A machine-learned model estimated all of the following values to approximate the stated functional; they are not calculations or measurements. Some random noise has been added.

Evaluating the interface segregation energy for the MgPd/Si (111) heterointerface hosting a substitutional Al atom (remark: an idealized interface) with ML-predicted r²SCAN gives -1.4 eV.
Method: ML-predicted r²SCAN; property: dopant segregation energy (best interface site relative to the semiconductor interior, negative if the interface is preferred); structure: one As atom in place of a host Ge atom at the interface of Ge (111) with an overlayer of Rh₂Ge (Co2Si type) (remark: an idealized interface); value: -1.0 eV.
Estimated E_bind (neutral pair from neutral constituents, positive = bound) for Br on O's site next to Mo on Ga's site in β-Ga2O3 (C2/m) (ML-predicted HSE06): -0.5 eV.
The short answer is that the ML-predicted r²SCAN segregation energy (negative when the best interface site is more stable than a site inside the semiconductor) for a single As atom replacing Si at the interface between YGe (CrB type) and Si (001) (remark: an idealized interface) is -0.96 eV.
Note that the ML-predicted HSE06 total neutral-cluster binding energy for a dopant-vacancy complex of composition BPV in diamond cubic silicon (Fd-3m) is 2.3 eV.
For the binding energy of the complex (neutral pair from neutral constituents, energy cost of separating the pair) of the Pd–Sn complex (Pd_Si–Sn_Si) in diamond cubic Si (Fd-3m, cubic), ML-predicted HSE06 yields about 0.5 eV.
Estimated relaxed work of separation for In (101) on MoSi-terminated Mo₃Si (001) with 1.3e15 atoms/cm² of B where the two meet (remark: this method has passed no lab check, and failed one on pairs that react) (ML-predicted r²SCAN+rVV10): 1.4 J m⁻².
For the relaxed interfacial work of separation of Pd₂Si (0001) covered first with 1.1e15 atoms/cm² of O and then with W (110) (remark: not checked against measurements), ML-predicted r²SCAN yields about 0.85 J m⁻².
In this work, the relaxed adhesion energy (work per area to split the interface, minimized over which surface keeps the impurity) for Ce (111)/C54-structured TiSi₂ (111) with C impurities at 1.3e15 cm⁻² between film and substrate (remark: not checked against measurements) at the ML-predicted r²SCAN level is about 1.13 J m⁻².
As for As on Ge's site next to interstitial Sc in rutile GeO2 (P42/mnm), the binding energy (positive if they attract) (between neutral defects) with ML-predicted HSE06 comes out at about 1.05 eV.
As for an Y-site vacancy neighboring Sn on the Y site (V(Y)–Sn(Y)) in C-type Y2O3, the binding energy of the complex for neutral pair from neutral constituents (positive if bound) with ML-predicted HSE06 comes out at about 4.04 eV.
Applied to CoAl (110) on V-terminated VB₂ (0001) with a sheet density of 2.4e14 C atoms per cm² between them (remark: not checked against measurements), ML-predicted r²SCAN gives the work of separation (relaxed separated slabs minus the joined interface, per unit area, with the impurity on its preferred side) as 4.6 J m⁻².
